Machine-learning estimates, not calculations

We ran surrogate r2SCAN+rVV10 on I41/amd Sn(100) on Fm-3m NbN(100) and found that its ideal work of separation (W_sep) is 1.2 J/m². When Y(0001) on HfGeO4(001) (scheelite structure) is calculated with surrogate r2SCAN+rVV10 (remark: this method failed a lab check: a work of adhesion's change between two substrates), the separation work is 3.7 J/m². We ran surrogate r2SCAN+rVV10 on Fm-3m TiC(100) on Cmcm Hf3AlN(010) and found that its ideal work of separation (W_sep) is 3.7 J/m². We ran surrogate r2SCAN+rVV10 on SrAl4O7(001) (C2/c) on RbCaF3(110) (Pm-3m) and found that its ideal work of separation (W_sep) is 2 J/m². When DyH2(110) (Fm-3m) on V(110) (Im-3m) is calculated with surrogate r2SCAN+rVV10, the ideal work of separation (W_sep) is 2.4 J/m². We ran surrogate r2SCAN+rVV10 on FeCo(110) (Pm-3m) on Co2B(101) (I4/mcm) and found that its ideal work of separation (W_sep) is 4.2 J/m². When P63/mmc Dy(0001) on I4/mcm Zr2Si(211) is calculated with surrogate r2SCAN+rVV10, the ideal work of separation (W_sep) is 2.7 J/m². When P4/mbm V3B2(201) on Pm-3m ScAl3(100) is calculated with surrogate r2SCAN+rVV10, the ideal work of separation (W_sep) is 3.7 J/m². We ran surrogate r2SCAN+rVV10 on TiSe(10-10) (P6_3/mmc) on Ir(111) (Fm-3m) and found that its ideal work of separation (W_sep) is 3.2 J/m². When SnO2(100) (P4_2/mnm) on Li2AgSb(110) (F-43m) is calculated with surrogate r2SCAN+rVV10, the ideal work of separation (W_sep) is 1.5 J/m². We ran surrogate r2SCAN+rVV10 on Im-3m W(100) on P4/nmm BaHCl(001) (remark: this method failed a lab check: work of separation) and found that its ideal work of separation (W_sep) is 0.8 J/m². We ran surrogate r2SCAN+rVV10 on Pt2Si3(0001) (P6_3/mmc) on Ru(0001) (P6_3/mmc) and found that its ideal work of separation (W_sep) is 3.7 J/m². We ran surrogate r2SCAN+rVV10 on Fm-3m Pt(111) on R-3m NaRhO2(0001) (remark: this method failed a lab check: work of separation) and found that its ideal work of separation (W_sep) is 1.3 J/m². When MnBi(10-10) (P6_3/mmc) on CuInSe2(110) (I-42d) is calculated with surrogate r2SCAN+rVV10 (remark: this method failed a lab check: work of separation), the ideal work of separation (W_sep) is 1.1 J/m². We ran surrogate r2SCAN+rVV10 on Pm-3n Nb3Au(111) on R-3 SbI3(0001) (remark: this method failed a lab check: work of separation) and found that its ideal work of separation (W_sep) is 1.8 J/m². When CuPd(110) on TaN(10−11) (ε-TaN structure) is calculated with surrogate r2SCAN+rVV10 (remark: this method has passed no lab check, and failed one on pairs that react), the separation work is 3.2 J/m².